ML estimates for known or invented materials (not calculations)

[ML-DFT (r2SCAN)] Au1 Fe5 Pd3 Rh3 Y3 (P-62m): C44 = 45.0 GPa
[ML-r2SCAN+rVV10] Bi4STe3 (P2/m): C33 = 43 GPa
[ML-DFT (r2SCAN)] Ba1 Ca4 Cu1 Mg3 Ti3 (P4/mmm): C12 = 16 GPa
[ML-DFT (r2SCAN)] Fe4Co8Al3Pt (R-3m): energy gain of the FM state over the most stable alternative spin configuration = 96 meV per magnetic atom
[ML-DFT (r2SCAN)] Al2 Mo1 V1 (P63/m): reflection dip wavelength λ_dip = 487 nm
[ML-DFT (r2SCAN)] TlTaO4 (I41md): C33 = 357 GPa
[ML-DFT (r2SCAN)] Ag3PdSc3O8 (Cc): density = 5.51 g/cm3
[ML-DFT (r2SCAN)] Pr5 Zn6 (Cmmm): visible light transmission (VLT) through a 10 nm film = 31.9 %